Estimates for ideal, clean interfaces

ML-estimated r2SCAN+rVV10 predicts that I4/mmm NbPd3(101) on I4/mcm Pt3Ge(101) has a work of separation of 4.65 J/m². ML-estimated r2SCAN+rVV10 gives cubic HoTl(111)/rhombohedral Pt₂Te₃(0001) a work of separation of 1.59 J/m². ML-estimated r2SCAN+rVV10 predicts that antiperovskite Sr₃BiN(110)/monoclinic Lu₂WO₆(001) has a work of separation of 1.68 J/m². ML-estimated r2SCAN+rVV10 predicts that the Sr(111)–HfO₂(001) (baddeleyite type) interface (remark: this method failed a lab check: a work of adhesion's change between two substrates) has a work of separation of 1.5 J/m². ML-estimated r2SCAN+rVV10 predicts that P63/mcm Zr5Ge3(10-10) on Pm-3m VIr3(100) has a work of separation of 5.24 J/m². ML-estimated r2SCAN+rVV10 predicts that antifluorite Rh₂P(110)/cubic LuMg(100) has a work of separation of 3.99 J/m². ML-estimated r2SCAN+rVV10 predicts that P-6m2 TaN(10-10) on I4/mmm Gd2BiO2(101) has a work of separation of 1.12 J/m². ML-estimated r2SCAN+rVV10 gives I4/m Ti4O5(100) on Cmcm Nb2B3(010) a work of separation of 2.92 J/m².